Estimated by a model fitted to DFT

Formula  Symmetry  Case  Theory  Remark  Result
4H-SiC  -  nearest-neighbor pair of a N_Si substitution and B in place of one C atom  ML-estimated HSE06  shallow levels aren't counted  ε(0/-1) referenced to the valence band edge 2.71 eV
bixbyite In2O3  Ia-3  Ca on In's site next to interstitial Li  estimated HSE06  shallow levels aren't counted  E(+1/0) − E_VBM 0.32 eV
alpha-quartz GeO2  P3121  complex of Te on the O sublattice and Ag occupying one Ge site at nearest-neighbour separation  ML-HSE06  shallow levels aren't counted  position of the 0/-1 level above the VBM 2.55 eV
α-Al2O3  -  C on O's site next to a vacancy of Al  surrogate HSE06  shallow levels aren't counted  ε(+3/+1) above the valence band maximum 2.32 eV
wurtzite AlN  -  1NN complex of one Al atom in an interstitial position with a single Li interstitial  ML-estimated HSE06  shallow levels aren't counted  thermodynamic charge transition level (+2/0) from the valence band 4.38 eV
monoclinic ZrO2  -  complex of a chlorine atom occupying an oxygen site and indium in place of one zirconium atom  ML-predicted HSE06  shallow levels aren't counted  transition level above valence band (+4/+2) 0.44 eV
monoclinic HfO2  -  Mo at a site normally held by Hf next to the C_O substitutional defect  ML-estimated HSE06  shallow levels aren't counted  location of ε(+6/+4) above the valence band edge 1.92 eV
wurtzite ZnO  P63mc  Fe at a Zn site next to a Ta_Zn substitution  ML-estimated HSE06  shallow levels aren't counted  E(+3/+2) − E_VBM 1.51 eV
bulk 2H-MoS2  -  nearest-neighbour configuration of Zn substituting for Mo and the Ti_Mo substitutional defect  ML-estimated HSE06  shallow levels aren't counted  0/-1 level, VBM-referenced 0.05 eV
diamond cubic Si  Fd-3m  nearest-neighbor pair of interstitial chromium and antimony replacing a silicon atom  estimated HSE06  shallow levels aren't counted  transition level for +2/+1 relative to the VBM 0.7 eV
β-Si3N4  -  complex of the Si vacancy and Be on the Si sublattice at nearest-neighbour separation  estimated HSE06  shallow levels aren't counted  ε(-4/-5) − E_V 3.7 eV
β-Ga2O3  -  Ti_Ga substitutional defect paired with substitutional Se on the O site at nearest-neighbour distance  ML-predicted HSE06  shallow levels aren't counted  transition level above valence band (+5/+3) 0.51 eV
cubic Sc2O3  Ia-3  C at a Sc site next to a Si_Sc substitution  ML-predicted HSE06  shallow levels aren't counted  0/-2 thermodynamic level (from VBM) 4.57 eV
MgO  Fm-3m  C at a site normally held by O as a nearest neighbour of the S-on-O substitution  ML-predicted HSE06  shallow levels aren't counted  position of the +6/+4 level above the VBM 0.86 eV
alpha-quartz SiO2  -  iron atom at an interstitial site paired with an iron interstitial  estimated HSE06  shallow levels aren't counted  +3/+2 thermodynamic level (from VBM) 0.52 eV
hexagonal La2O3  -  Mn_i defect with the Al-on-La substitution as its nearest neighbour  estimated HSE06  shallow levels aren't counted  location of ε(+5/+4) above the valence band edge 1.04 eV